These calculated values have been blurred a little, so none is exact

When a F-on-C substitution adjacent to a N-on-C substitution (FC–NC) in 4H-CSi (space group P63mc, no. 186) is calculated with approximate HSE06, the association energy (> 0 is attractive) for F_C^{-1} + N_C^{+1} ⇌ (F_C-N_C)^{0} is 1.36 eV.

We ran approximate HSE06 on an As antisite on the Ga site adjacent to a Zn-on-Ga substitution (AsGa–ZnGa) in AsGa and found that its association energy (> 0 is attractive) for As_Ga^{0} + Zn_Ga^{-1} ⇌ (As_Ga-Zn_Ga)^{-1} is -0.2 eV.

We ran approximate HSE06 on an In substitutional adjacent to a Se substitutional (InSi–SeSi) in Si and found that its association energy (> 0 is attractive) for neutral pair from neutral constituents is 2.18 eV.

We ran approximate HSE06 on a Ca-on-Al substitution adjacent to an Y-on-Al substitution (CaAl–YAl) in AlN and found that its association energy (> 0 is attractive) for Ca_Al^{+1} + Y_Al^{0} ⇌ (Ca_Al-Y_Al)^{+1} is -0.26 eV.

When a F-on-O substitution adjacent to a Sc-on-Hf substitution (FO–ScHf) in ordered Hf0.5Zr0.5O2 (space group Pc, no. 7) (an ordered alloy) is calculated with approximate HSE06, the association energy (> 0 is attractive) for F_O^{+1} + Sc_Hf^{0} ⇌ (F_O-Sc_Hf)^{+1} is 0.37 eV.

When Zr on Hf's site next to interstitial Cu in monoclinic HfO2 (space group P21/c) is calculated with approximate HSE06, the association energy (> 0 is attractive) for Zr_Hf^{0} + Cu_i^{+3} ⇌ (Zr_Hf-Cu_i)^{+3} is -0.11 eV.

We ran approximate HSE06 on a F-on-S substitution adjacent to a S vacancy defect (FS–VS) in 2H-MoS2 (space group P63/mmc, no. 194) (remark: F_S–v_S(+1) has its parts in two layers) and found that its association energy (> 0 is attractive) for F_S^{+1} + Vac_S^{0} ⇌ (F_S-Vac_S)^{+1} is -0.42 eV.

We ran approximate HSE06 on a C-on-Al substitution adjacent to a H interstitial defect (C_Al–H_i) in sapphire (Al2O3) (remark: the host may rearrange around C_Al–H_i(-3); the host may rearrange around C_Al(-2)) and found that its association energy (> 0 is attractive) for C_Al^{-2} + H_i^{-1} ⇌ (C_Al-H_i)^{-3} is 3.62 eV.

When an Al-on-Si substitution adjacent to a Ge-on-Si substitution (AlSi–GeSi) in alpha-quartz O2Si is calculated with approximate HSE06, the association energy (> 0 is attractive) for neutral pair from neutral constituents is -0.14 eV.

We ran approximate HSE06 on a Sc-on-Ga substitution adjacent to a N interstitial (Sc_Ga–N_i) in GaN and found that its association energy (> 0 is attractive) for Sc_Ga^{0} + N_i^{0} ⇌ (Sc_Ga-N_i)^{0} is 0.93 eV.

When Li on Zn's site next to interstitial F in InGaZnO4 (space group P2/m) (an ordered alloy) is calculated with approximate HSE06 (remark: Li_Zn–F_i(0) can rearrange into a lower defect; Li_Zn–F_i can rearrange into a lower defect; F_i can rearrange into a lower defect), the association energy (> 0 is attractive) for neutral pair from neutral constituents is 0.78 eV.

We ran approximate HSE06 on Ge on Si's site next to Si on N's site in beta-Si3N4 (space group P63/m) (remark: some electrons of Ge_Si–Si_N(-3) may be the host's own; Ge_Si–Si_N can rearrange into a lower defect) and found that its association energy (> 0 is attractive) for Ge_Si^{-2} + Si_N^{-1} ⇌ (Ge_Si-Si_N)^{-3} is 1.64 eV.

We ran approximate HSE06 on a Ca-on-La substitution adjacent to a Si-on-Al substitution (CaLa–SiAl) in rhombohedral AlLaO3 and found that its association energy (> 0 is attractive) for Fermi energy at mid-gap is 0.14 eV.

We ran approximate HSE06 on N on O's site next to Si on Hf's site in HfSiO4 (space group I41/amd) (remark: N_O–Si_Hf(+4) may not be converged) and found that its association energy (> 0 is attractive) for N_O^{+4} + Si_Hf^{0} ⇌ (N_O-Si_Hf)^{+4} is 3.88 eV.

When a P-on-Si substitution adjacent to a H interstitial defect (P_Si–H_i) in O4SiZr (space group I41/amd, no. 141) is calculated with approximate HSE06, the association energy (> 0 is attractive) for neutral pair from neutral constituents is 2.54 eV.

We ran approximate HSE06 on F on O's site next to Mg on Zr's site in monoclinic ZrO2 (space group P21/c) (remark: the host may rearrange around F_O–Mg_Zr(+1)) and found that its association energy (> 0 is attractive) for F_O^{+1} + Mg_Zr^{0} ⇌ (F_O-Mg_Zr)^{+1} is 0.64 eV.

When a C-on-Si substitution adjacent to a Ge vacancy defect (CSi–VGe) in zinc-blende Si0.5Ge0.5 (an ordered alloy) is calculated with approximate HSE06 (remark: C_Si–v_Ge(0) can rearrange into a lower defect; C_Si(0) can rearrange into a lower defect; v_Ge(0) can rearrange into a lower defect), the association energy (> 0 is attractive) for neutral pair from neutral constituents is -0.25 eV.

We ran approximate HSE06 on a Zr-on-In substitution adjacent to an In vacancy defect (ZrIn–VIn) in bixbyite In2O3 (space group Ia-3, no. 206) (remark: the host may rearrange around Zr_In–v_In(+1)) and found that its association energy (> 0 is attractive) for Zr_In^{+1} + Vac_In^{0} ⇌ (Zr_In-Vac_In)^{+1} is 0.29 eV.

We ran approximate HSE06 on a Br-on-Te substitution adjacent to a Cd vacancy defect (BrTe–VCd) in CdTe and found that its association energy (> 0 is attractive) for Fermi energy at the valence band edge is 0.53 eV.

We ran approximate HSE06 on Hf on Ga's site next to Si on Ga's site in beta-Ga2O3 (space group C2/m) and found that its association energy (> 0 is attractive) for Fermi level at the host's own trapped hole's level is -0.43 eV.

We ran approximate HSE06 on a Ti-on-Mg substitution adjacent to an O vacancy defect (TiMg–VO) in MgO (remark: Ti_Mg–v_O(+4) may not be converged) and found that its association energy (> 0 is attractive) for Ti_Mg^{+2} + Vac_O^{+2} ⇌ (Ti_Mg-Vac_O)^{+4} is -1.86 eV.

When a Zn-on-Sn substitution adjacent to an O vacancy defect (ZnSn–VO) in rutile O2Sn is calculated with approximate HSE06, the association energy (> 0 is attractive) for Zn_Sn^{0} + Vac_O^{+2} ⇌ (Zn_Sn-Vac_O)^{+2} is 0.94 eV.